Surrogate-model predictions

1. SrMg2Sb2(10-11) [P-3m1] on a SnO2(101) [P42/mnm] substrate: surrogate r2SCAN+rVV10 work of separation (WoS) 1.42 J/m²
2. RuAl(110) on top of WSi-terminated W5Si3(110): surrogate r2SCAN+rVV10 (remark: this method has passed no lab check, and failed one on pairs that react) interfacial cleavage energy 4.78 J/m²
3. ZrRh3(111) [Pm-3m] on a Ti3Al(0001) [P63/mmc] substrate: surrogate r2SCAN+rVV10 work of separation (WoS) 5.4 J/m²
4. I4/mmm TiAl3(001) on P4/mmm TiAlN2(001) [rock salt (100)]: surrogate r2SCAN+rVV10 work of separation (WoS) 2.45 J/m²